Approximate values: calculated results with some random noise added.

Applied to the Zr<sub>In</sub>-V<sub>In</sub> associate in bixbyite In<sub>2</sub>O<sub>3</sub> (remark: the host may rearrange around Zr_In–v_In(+1)), approximate HSE06 gives the (+/2-) CTL above the VBM as about 2.30 eV.
The approximate HSE06 result for the metastable (2+/+) CTL below the CBM of the Ag<sub>Cd</sub>-As<sub>Te</sub> associate in sphalerite-type CdTe (remark: a lower state of Ag_Cd–As_Te(+1) may be missing) is about 1.32 eV.
What does approximate r²SCAN+rVV10 with HSE06 band edges give for the valence band step from HfS<sub>3</sub> to BiOI of HfS<sub>3</sub>/BiOI bilayer (remark: this method failed a lab check: barrier for holes)? about -0.19 eV.
Property: Schottky barrier to the valence band; system: a TaRh<sub>3</sub> contact on 4H-SiC(000-1) (remark: this method failed its lab check); approximate r²SCAN with HSE06 band edges value: about 2.17 eV.
Using approximate HSE06, we find that the binding energy E<sub>b</sub> for Mg<sub>B</sub><sup>-</sup> + S<sub>N</sub><sup>+</sup> → (Mg<sub>B</sub>-S<sub>N</sub>)<sup>0</sup> (positive = bound) for the Mg<sub>B</sub>-S<sub>N</sub> associate in BN (F-43m) is about 0.7 eV.
The entry for a Σ3 twist (110) grain boundary in Mo with S in hole 1 and its roomy atom taken out and its tight atom taken out records the approximate r²SCAN (Ansatz, relaxing) segregation energy per defect as -2.18 eV.
With exchange and correlation described by approximate HSE06 with spin–orbit coupling, the ΔE<sub>seg</sub> (bulk reference) for Sb substituting for Si in plane 1 of the amorphous Ti<sub>0.50</sub>(Si,Ge)0.50 contact interface with Si<sub>0.5</sub>Ge<sub>0.5</sub> (site 5, 4 Ti and 2 Si neighbors, wide sample 4) is -0.33 eV.
Approximate r²SCAN | an interstitial lithium impurity at the film-substrate interface of Si<sub>0.5</sub>Ge<sub>0.5</sub> on Ge(001) (2D concentration of 1.55×10¹⁴ atoms per cm²) (remark: the alloy is an ordered stand-in) | energy change on moving from the main interface site to an interstitial site in the interface | about 0.0 eV
